Estimates for ideal, clean interfaces

estimated r2SCAN+rVV10 predicts that Fd-3m LaRh2(110) on Fm-3m PbTe(110) (remark: this method failed a lab check: work of separation) has an interface separation energy of 1.9 J/m².